Rough figures, taken from calculations and perturbed at random

wurtzite aluminum nitride, carbon on the nitrogen site neighboring yttrium on the aluminum site
functional: approximate DFT-HSE06
transition level above valence band (+3/0): 0.84 eV